In2H7C11N9 (space group C2/m)
functional: ML-GW (G0W0 from r2SCAN)
estimated minimum direct band gap with spin-orbit coupling: 5.74 eV